Estimates, from a fitted model

Columns: ML-estimated a lattice parameter [nm]; ML-estimated thermal conductivity [W m⁻¹ K⁻¹]; ML-estimated bulk modulus [GPa]
Ta<sub>2</sub>Sr<sub>5</sub>Cl<sub>2</sub>O<sub>9</sub> (P6<sub>3</sub>/mmc, no. 194): 0.539, 2.01, 69
Mg<sub>0.1</sub>Ni<sub>0.9</sub>O (Fm-3m, no. 225): 0.477, 13.8, 190
Co<sub>2</sub>ScP<sub>2</sub> (I4/mmm, no. 139): 0.383, 25.2, 162
NbGeS<sub>2</sub> (P6<sub>3</sub>/mmc, no. 194): 0.327, 15.1, 82
Co<sub>2</sub>KTe<sub>3</sub> (R-3m, no. 166): 0.494, 3.10, 28.4
NiCsH<sub>3</sub> (P6<sub>3</sub>/mmc, no. 194): 0.564, 7.0, 18.1
CeVSi3 (P63/mmc): 0.67, 4.23, 114
Ce<sub>2</sub>CaS<sub>2</sub>O<sub>2</sub> (P4<sub>2</sub>/nmc, no. 137): 0.464, 2.32, 82
Sc<sub>2</sub>SmLaO<sub>8</sub> (I-4m2, no. 119): 0.574, 2.84, 157
Fe<sub>2</sub>Tb<sub>2</sub>I (P6<sub>3</sub>/mmc, no. 194): 0.402, 3.00, 54
CeIr (Pm-3m): 0.395, 12.9, 108
Cu<sub>15</sub>Sb<sub>4</sub> (I-43d, no. 220): 0.67, 34.2, 104
Ga<sub>2</sub>Fe<sub>3</sub>Lu<sub>3</sub>Si (P-62m, no. 189): 0.69, 3.68, 108
LiCuFeF6 (P42/mnm): 0.472, 2.97, 60
Hf<sub>1.7</sub>Pr<sub>0.3</sub>SnC (P6<sub>3</sub>/mmc, no. 194): 0.352, 22.3, 142
MgTm<sub>2</sub>Si<sub>2</sub> (P4/mbm, no. 127): 0.72, 18.0, 85
K3SiO3F (R-3c): 0.93, 1.20, 41.7
Na3SbSe0.32S3.68 (I-43m): 0.82, 0.83, 23.2
SeNi<sub>4</sub>P<sub>12</sub> (Im-3, no. 204): 0.79, 8.6, 129
Mg<sub>0.656</sub>Cr<sub>0.164</sub>Al<sub>0.405</sub>Si<sub>0.775</sub>O<sub>3</sub> (R-3, no. 148): 1.16, 3.86, 166
Cd<sub>2</sub>K<sub>3</sub>Br<sub>7</sub> (I4/mmm, no. 139): 0.568, 0.64, 17.8
Dy<sub>2</sub>Si<sub>2</sub>Co<sub>4</sub>Ni (I4/mmm, no. 139): 0.612, 10.8, 135
AlCoBaF (P4/nmm, no. 129): 0.417, 5.5, 60
SmSnPd<sub>0.97</sub>Ni<sub>0.03</sub> (P-62m, no. 189): 0.77, 9.7, 93